According to ML-r2SCAN, NiPd$_2$Mg in P4/mmm has a volume-specific absorption cross-section σ$_{abs}$/V of a small sphere in H₂O (400–700 nm) of 18.8 μm²/μm³.
According to ML-r2SCAN, P$_3$VS$_4$ in P$\bar{4}$3m has a bulk modulus of elasticity of 20 GPa.
According to ML-PBEsol+U, BaNd$_2$Ti$_3$O$_{10}$ in Cmcm has a highest polar LO phonon frequency of 856 cm^-1.
According to ML-r2SCAN, Zr$_6$Al$_6$InGa$_2$ in P$\bar{1}$ has a single-crystal elastic constant C11 of 208 GPa.
At the ML-r2SCAN level, Mg$_3$PN in R$\bar{3}$c shows a band gap pressure coefficient of -5 meV/GPa.
At the ML-r2SCAN+U level, MgFeZrCrO$_7$ in Ccc2 shows a valence-band density-of-states effective mass of 7.7 m0.
At the ML-r2SCAN level, ScIr3Ru6 in P-1 shows a largest site-resolved magnetic moment of 0.380 μB.
At the ML-r2SCAN + spin-orbit coupling level, C$_{11}$H$_{21}$InCl$_4$N$_2$ in P1 shows a conduction-band spin splitting of 0.0 meV.